Learned estimates of DFT results for real and hypothetical materials:

formula  symmetry  system  theory  remark  result
PtTi15O32  P-4m2  (112) surface  an ML model of the study of adsorption in HSE06 (starting from r2SCAN's structures)  -  H adsorption energy (HSE06) -1.3 eV
AsH  C2/m  (100) surface  ML-r2SCAN  -  specific surface energy 0.0 J/m2
amorphous Mg0.93Ca0.07Ox  -  -  ML-r2SCAN  a learned potential made the glass  static dielectric constant 10
Mg4Zn3CuHg2Se10  Cmc21, No. 36  -  ML-HSE06  -  predicted Eg 0.3 eV
Tl2FeF5  P4/mmm, No. 123  -  ML-r2SCAN+U  -  E_form -2.3 eV per atom
c-BN(110) with a ZrB2 overlayer  -  -  ML-r2SCAN  -  areal energy density of the interface 4.2 J/m2
tetragonal CuAl2(110)/β-Zr2N2S(0001) stack  -  -  ML-r2SCAN+rVV10 with HSE06 band edges  this method failed a lab check  Schottky barrier to the conduction band -0.2 eV
Zn2SrAs2  Cmc21, No. 36  As-site S  ML-r2SCAN+rVV10 with HSE06 band edges  further charges may be stable  trap level Et − Ev (1+/0) 1.1 eV